Rough figures, taken from calculations and perturbed at random

[approximate HSE06] monoclinic ZrO2, Cl replacing an O atom paired with Mg replacing a Zr atom: charge-conserving binding energy for Cl_O(0) + Mg_Zr(-2) → Cl_O–Mg_Zr(-2) = 0.93 eV
[approximate HSE06] monoclinic HfO2 in P21/c, carbon at an oxygen site paired with tungsten substituting for hafnium (remark: C_O–W_Hf can rearrange into a lower defect): binding energy (attraction positive) for C_O(-1) + W_Hf(+1) → C_O–W_Hf(0) = 3.65 eV
[approximate HSE06] diamond cubic Si, C_Si-S_Si pair: equilibrium binding energy at mid-gap = 0.74 eV
[approximate HSE06] 4H-SiC in P63mc, F-on-C substitution and a single Sc atom replacing Si side by side: complex binding energy, F_C(+1) + Sc_Si(-1) → F_C–Sc_Si(0) = 2.15 eV
[approximate HSE06] monoclinic Ga2O3, Si_Ga-V_O complex (remark: Si_Ga–v_O(+3) has rearranged away from the named sites): binding energy for Si_Ga(+1) + v_O(+2) → Si_Ga–v_O(+3) = -0.45 eV